Calculated results with some random noise added

Formula & Space group & Case & Functional & Remark & Result \\
\hline
gallium arsenide & F-43m & zirconium interstitial migration, zinc-blende, +1 charge state, unpaired electrons: 3 & approximate r²SCAN & If the spin changes on the way, to 1 unpaired electrons, the barrier in r2SCAN could be as low as 1.26 eV & 3D migration barrier 2.05 eV \\
MoS2 & P63/mmc & Br migration by the interstitial mechanism, bulk 2H, charge -1 & approximate r²SCAN & r2SCAN's barrier changed by -0.31 eV from the smaller supercell to the larger, so it may not be converged in the cell's size & (0 0 1) in-plane migration barrier 1.36 eV \\
aluminum nitride & P6_3mc & boron interstitial migration, wurtzite, -1 charge state, unpaired electrons: 2 & approximate r²SCAN & If the spin changes on the way, to 0 unpaired electrons, the barrier in r2SCAN could be as low as 0.70 eV; In HSE06 the form with 0 unpaired electrons is 0.08 eV lower, and its own barrier is 0.64 eV & (0 0 1) in-plane migration barrier 1.91 eV \\
silver & Fm-3m & vacancy-assisted diffusion of substitutional magnesium on silver sites, fcc & approximate r²SCAN & - & 3D migration barrier 0.72 eV \\
boron arsenide & F-43m & vacancy-assisted diffusion of substitutional gallium on boron sites, zinc-blende, -3 charge state & approximate HSE06 & The r2SCAN search in 216 sites also met a path whose top is at only about 3.4 eV & 3D migration barrier 3.69 eV \\
magnesium oxide & Fm-3m & vacancy-assisted diffusion of substitutional lithium on magnesium sites, rock-salt, -3 charge state & approximate HSE06 & The guest and the vacancy have formal charges of one sign, so they may repel, and be kept together only by the definition & 3D migration barrier 1.42 eV \\
HfO2 & P21/c & Ti migration by the interstitial mechanism, monoclinic, charge +2 & approximate r²SCAN & If the spin changes on the way, to 2 unpaired electrons, the barrier in r2SCAN could be as low as 2.66 eV; If the spin changes on the way, to 2 unpaired electrons, the barrier in HSE06 could be as low as 2.61 eV & barrier to migration in the [1 0 1] direction 3.21 eV \\
indium gallium arsenide (InGaAs2) & P-4m2 & vacancy-assisted diffusion of substitutional nitrogen on arsenic sites, ordered zinc-blende, +1 charge state & approximate r²SCAN & - & barrier to migration in the [1 0 0] direction 2.46 eV \\
calcium fluoride & Fm-3m & chromium interstitial migration, fluorite-type, +3 charge state, unpaired electrons: 3 & approximate r²SCAN & - & 3D migration barrier 2.05 eV \\
boron nitride & F-43m & silver interstitial migration, zinc-blende, neutral, unpaired electrons: 1 & approximate HSE06 & - & 3D migration barrier 2.7 eV \\
hafnium silicate & I4_1/amd & vacancy-assisted diffusion of substitutional sulfur on oxygen sites, zircon-type, neutral & approximate r²SCAN & At the highest saddle the closed shell isn't the lowest electronic state & 3D migration barrier 4.65 eV \\
silicon nitride & P6_3/m & oxygen interstitial migration, β-phase, neutral & approximate r²SCAN & - & barrier to migration in the [0 0 1] direction 1.18 eV \\